Rough figures, taken from calculations and perturbed at random

- monoclinic HfO2, Sr in place of one Hf atom: approximate HSE06 (remark: the host may rearrange around Sr_Hf(0)) transition level above valence band (0/-2) 1.11 eV
- 4H-SiC, Al_Si-C_i pair: approximate HSE06 -1/-2 ionization level above the VBM 3.01 eV